CrN(100) deposited on YOF(0001)
functional: ML-r2SCAN+rVV10
remark: this method failed a lab check
ideal work of separation (W_sep): 0.7 J/m2

SiC(110) [F-43m] deposited on SiO₂(101) [P4₁2₁2]
functional: ML-r2SCAN+rVV10
remark: this method failed a lab check
ideal work of separation (W_sep): 2.7 J/m2

Ag(111) deposited on Cu₂MgSiSe₄(110)
functional: ML-r2SCAN+rVV10
remark: this method failed a lab check
ideal work of separation (W_sep): 0.8 J/m2

I41/amd BaCu2O2(100) on R-3m RbSmSe2(10-14)
functional: ML-r2SCAN+rVV10
remark: this method failed a lab check
ideal work of separation (W_sep): 1.0 J/m2

NdS(100) deposited on Co₂FeAl(100)
functional: ML-r2SCAN+rVV10
remark: this method failed a lab check
ideal work of separation (W_sep): 2.1 J/m2

Pm-3m NiAl(110) on Fm-3m LuN(100)
functional: ML-r2SCAN+rVV10
remark: this method failed a lab check
ideal work of separation (W_sep): 1.5 J/m2

ZnAl₂O₄(110) deposited on CuGaSe₂(101)
functional: ML-r2SCAN+rVV10
remark: this method failed a lab check
ideal work of separation (W_sep): 1.0 J/m2

I4mm Pb2ZrTiO6(110) [perovskite (100)] on R-3m RbYS2(11-20)
functional: ML-r2SCAN+rVV10
remark: this method failed a lab check
ideal work of separation (W_sep): 1.2 J/m2

Rb₂S(110) deposited on MgS(100)
functional: ML-r2SCAN+rVV10
remark: this method failed a lab check
ideal work of separation (W_sep): 0.4 J/m2

P42/mnm ZnSb2O6(100) on I-42m Zr3GeO8(101)
functional: ML-r2SCAN+rVV10
remark: this method failed a lab check
ideal work of separation (W_sep): 1.6 J/m2

YZn(110) deposited on Ti(0001)
functional: ML-r2SCAN+rVV10
remark: this method failed a lab check
ideal work of separation (W_sep): 3.1 J/m2

SrF₂(110) deposited on RbYS₂(0001)
functional: ML-r2SCAN+rVV10
remark: this method failed a lab check
ideal work of separation (W_sep): 0.4 J/m2

V₂AlC(0001) deposited on SnO₂(100), fit 3
functional: ML-r2SCAN+rVV10
remark: this method failed a lab check
ideal work of separation (W_sep): 4.6 J/m2

TlCl(110) deposited on Rb₂Te(110)
functional: ML-r2SCAN+rVV10
remark: this method failed a lab check
ideal work of separation (W_sep): 0.5 J/m2

Co₂MnSi(111) deposited on YSe(100)
functional: ML-r2SCAN+rVV10
remark: this method failed a lab check
ideal work of separation (W_sep): 2.3 J/m2

Ru(10-11) deposited on CuGaSe₂(110)
functional: ML-r2SCAN+rVV10
remark: this method failed a lab check
ideal work of separation (W_sep): 2.5 J/m2

XeF₃(010) deposited on BaTiSi₃O₉(0001)
functional: ML-r2SCAN+rVV10
remark: this method failed a lab check
ideal work of separation (W_sep): 1.6 J/m2

K₂Te(110) deposited on PrOI(001)
functional: ML-r2SCAN+rVV10
remark: this method failed a lab check
ideal work of separation (W_sep): 0.2 J/m2

P4/mmm K2PtCl4(100) on Fm-3m Cs2PbCl6(111)
functional: ML-r2SCAN+rVV10
remark: this method failed a lab check
ideal work of separation (W_sep): 0.3 J/m2

TaP(101) deposited on TiPtSn(100)
functional: ML-r2SCAN+rVV10
remark: this method failed a lab check
ideal work of separation (W_sep): 2.8 J/m2

Pm-3m ScAl3(100) on I-42d CdSnAs2(110)
functional: ML-r2SCAN+rVV10
remark: this method failed a lab check
ideal work of separation (W_sep): 1.5 J/m2

hexagonal MoTe₂(0001) deposited on Cu₂S(102)
functional: ML-r2SCAN+rVV10
remark: this method failed a lab check
ideal work of separation (W_sep): 0.4 J/m2

AlInP₂(001) [zincblende (100)] deposited on Sr₃Ti₂O₇(001)
functional: ML-r2SCAN+rVV10
remark: this method failed a lab check
ideal work of separation (W_sep): 1.1 J/m2

ZrSi₂(001) deposited on TiSb₂(110)
functional: ML-r2SCAN+rVV10
remark: this method failed a lab check
ideal work of separation (W_sep): 2.0 J/m2

Nb₅B₆(010) deposited on BaSnO₃(100)
functional: ML-r2SCAN+rVV10
remark: this method failed a lab check
ideal work of separation (W_sep): 3.6 J/m2

RbTmO₂(10-14) deposited on CaCN₂(01-12)
functional: ML-r2SCAN+rVV10
remark: this method failed a lab check
ideal work of separation (W_sep): 0.7 J/m2

MgO(100) deposited on InGaSb₂(112) [zincblende (110)]
functional: ML-r2SCAN+rVV10
remark: this method failed a lab check
ideal work of separation (W_sep): 0.3 J/m2

F-43m SiGe(110) on R-3m RbTbSe2(10-14)
functional: ML-r2SCAN+rVV10
remark: this method failed a lab check
ideal work of separation (W_sep): 0.6 J/m2

NiSi(001) deposited on TeO₂(110)
functional: ML-r2SCAN+rVV10
remark: this method failed a lab check
ideal work of separation (W_sep): 2.0 J/m2

MgO(100) deposited on Nb₂AlC(0001)
functional: ML-r2SCAN+rVV10
remark: this method failed a lab check
ideal work of separation (W_sep): 1.4 J/m2

I-42d ZnGeP2(110) on R-3c LaAlO3(10-14)
functional: ML-r2SCAN+rVV10
remark: this method failed a lab check
ideal work of separation (W_sep): 1.5 J/m2

Pnma PtSi(101) on Pnma BeAl2O4(010)
functional: ML-r2SCAN+rVV10
remark: this method failed a lab check
ideal work of separation (W_sep): 1.1 J/m2